Estimated by a model fitted to DFT

crystal & space group & system & functional & remark & result \\
\hline
alpha-Al2O3 & R-3c & interstitial Fe next to interstitial Mn & estimated HSE06 & shallow levels aren't counted & ε(1+/2+) − E$_v$ 4.38 eV \\
wurtzite GaN & P6$_3$mc, no. 186 & complex formed by a C atom occupying a N lattice site and a Hf atom occupying a Ga lattice site ($\mathrm{C_{N}}$–$\mathrm{Hf_{Ga}}$) & ML-HSE06 & shallow levels aren't counted & ε(0/1+) − E$_v$ 0.32 eV \\
ordered Hf$_{0.5}$Zr$_{0.5}$O$_2$ & Pc, no. 7 & complex formed by a B atom occupying a Zr lattice site and a Lu atom occupying a Zr lattice site ($\mathrm{B_{Zr}}$–$\mathrm{Lu_{Zr}}$), ordered alloy structure & ML-HSE06 & shallow levels aren't counted & ε(0/1+) − E$_v$ 0.72 eV \\
c-Si & - & complex formed by a substitutional C dopant and a substitutional P dopant ($\mathrm{C_{Si}}$–$\mathrm{P_{Si}}$) & ML-predicted HSE06 & shallow levels aren't counted & ε(1-/0) − E$_v$ 0.89 eV \\
m-HfO$_2$ & - & complex formed by a Be atom occupying a Hf lattice site and a Mo atom occupying a Hf lattice site ($\mathrm{Be_{Hf}}$–$\mathrm{Mo_{Hf}}$) & surrogate HSE06 & shallow levels aren't counted & ε(0/2+) − E$_v$ 0.95 eV \\
beta-SiC & - & complex formed by a missing Si atom and F in an interstitial position ($\mathrm{V_{Si}}$–$\mathrm{F_{i}}$) & surrogate HSE06 & shallow levels aren't counted & ε(1-/0) − E$_v$ 1.74 eV \\
monoclinic Ga$_2$O$_3$ & - & complex formed by a C atom occupying a Ga lattice site and a Ga self-interstitial ($\mathrm{C_{Ga}}$–$\mathrm{Ga_{i}}$) & estimated HSE06 & shallow levels aren't counted & ε(0/1+) − E$_v$ 3.85 eV \\
Si2N2O & Cmc21 & As on N's site next to Sn on Si's site & surrogate HSE06 & shallow levels aren't counted & ε(2-/0) − E$_v$ 4.73 eV \\
diamond-cubic Ge & Fd-3m & Sb on Ge's site next to interstitial N & ML-predicted HSE06 & shallow levels aren't counted & ε(0/1+) − E$_v$ 0.19 eV \\
c-In$_2$O$_3$ & - & complex formed by a Li atom occupying an In lattice site and a Ta atom occupying an In lattice site ($\mathrm{Li_{In}}$–$\mathrm{Ta_{In}}$) & ML-predicted HSE06 & shallow levels aren't counted & ε(1+/2+) − E$_v$ 0.3 eV \\
hexagonal La$_2$O$_3$ & - & complex formed by a Ta atom occupying a La lattice site and an Y atom occupying a La lattice site ($\mathrm{Ta_{La}}$–$\mathrm{Y_{La}}$) & ML-estimated HSE06 & shallow levels aren't counted & ε(2-/0) − E$_v$ 5 eV \\
HfSiO4 & I41/amd & Mo on Hf's site next to Re on Hf's site & estimated HSE06 & shallow levels aren't counted & ε(2+/3+) − E$_v$ 2.16 eV \\